## amorphous Zn21P14As3Se62
ML-r2SCAN+rVV10 results
remark: a learned potential made the glass
Young's modulus E: 22.3 GPa

## a-Si0.73Al0.27O0.99N0.58
ML-r2SCAN+rVV10 results
remark: a learned potential made the glass
Young's modulus E: 148 GPa

## a-Se46Si39Ge15
ML-r2SCAN+rVV10 results
remark: a learned potential made the glass
Young's modulus E: 35.3 GPa

## amorphous Ge45As8S34Se13
ML-r2SCAN+rVV10 results
remark: a learned potential made the glass
Young's modulus E: 33.0 GPa

## amorphous Si80Zn10Ge10 oxide
ML-r2SCAN+rVV10 results
remark: a learned potential made the glass
Young's modulus E: 62 GPa

## a-Si0.71B0.22Zr0.07O0.6N0.86
ML-r2SCAN+rVV10 results
remark: a learned potential made the glass
Young's modulus E: 153 GPa

## a-C58H17Si13O12 (density 1.885 g/cm³)
ML-r2SCAN+rVV10 results
remark: a learned potential made the glass
Young's modulus E: 98 GPa

## amorphous Ge31Se41S28
ML-r2SCAN+rVV10 results
remark: a learned potential made the glass
Young's modulus E: 14.4 GPa

## amorphous Ta60Si28Zr12 oxynitride with 12% N
ML-r2SCAN+rVV10 results
remark: a learned potential made the glass
Young's modulus E: 98 GPa

## a-Se96Ag4
ML-r2SCAN+rVV10 results
remark: a learned potential made the glass
Young's modulus E: 13.8 GPa

## a-Si0.55H0.45 (density 2.019 g/cm³)
ML-r2SCAN+rVV10 results
remark: a learned potential made the glass
Young's modulus E: 68 GPa

## a-In2O3-SnO2-Ga2O3-ZnO (35.8 mol% SnO2, 14.9 mol% ZnO and 10.4 mol% Ga2O3, balance In2O3)
ML-r2SCAN+rVV10 results
remark: a learned potential made the glass
Young's modulus E: 113 GPa

## amorphous Ta96Hf4 oxide
ML-r2SCAN+rVV10 results
remark: a learned potential made the glass
Young's modulus E: 94 GPa

## a-N40Fe33Co21W6
ML-r2SCAN results
remark: a learned potential made the glass; the modulus is about 15% above a fully relaxed glass's
Young's modulus E: 138 GPa

## Ta51Ni38B11 metallic glass
ML-r2SCAN results
remark: a learned potential made the glass; the modulus is about 15% above a fully relaxed glass's
Young's modulus E: 158 GPa

## Fe68Ta20B12 metallic glass
ML-r2SCAN results
remark: a learned potential made the glass; the modulus is about 15% above a fully relaxed glass's
Young's modulus E: 161 GPa

## a-Si69N16O9H6 (density 2.033 g/cm³)
ML-r2SCAN+rVV10 results
remark: a learned potential made the glass
Young's modulus E: 86 GPa

## a-Ge92Sn5In3
ML-r2SCAN+rVV10 results
remark: a learned potential made the glass
Young's modulus E: 75 GPa

## a-As37Se34Y29
ML-r2SCAN+rVV10 results
remark: a learned potential made the glass
Young's modulus E: 44.3 GPa

## a-Al2O3-SrO-Ga2O3 (37.8 mol% Al2O3 and 19.7 mol% Ga2O3, balance SrO)
ML-r2SCAN+rVV10 results
remark: a learned potential made the glass
Young's modulus E: 88 GPa

## amorphous Al57Si23Rb20 oxide
ML-r2SCAN+rVV10 results
remark: a learned potential made the glass
Young's modulus E: 71 GPa

## amorphous Ni92La8 oxide
ML-r2SCAN+rVV10 results
remark: a learned potential made the glass
Young's modulus E: 98 GPa

## a-La0.77Bi0.23O0.6N0.6
ML-r2SCAN+rVV10 results
remark: a learned potential made the glass
Young's modulus E: 60 GPa

## a-ZrO2-SiO2-Ta2O5-TiO2 (27.2 mol% SiO2, 8.7 mol% Ta2O5 and 5.4 mol% TiO2, balance ZrO2)
ML-r2SCAN+rVV10 results
remark: a learned potential made the glass
Young's modulus E: 105 GPa